Machine-learning estimates, not calculations

According to estimated r2SCAN+rVV10, Hf₃Ge₂(100) grown on LiPb(101̄1) has a work of separation of 2.12 J/m².
According to estimated r2SCAN+rVV10, Fm-3m LiF(100) on Pmc21 AlInN2(010) [wurtzite (10-10)] has a work of separation of 0.8 J/m².
At the estimated r2SCAN+rVV10 level, ScPt₃(111) grown on Co₂FeSi(110) shows a work of separation of 3.88 J/m².
According to estimated r2SCAN+rVV10, I-42m Ag2ZnSnS4(001) on R-3m CaCN2(01-12) has a work of separation of 0.54 J/m².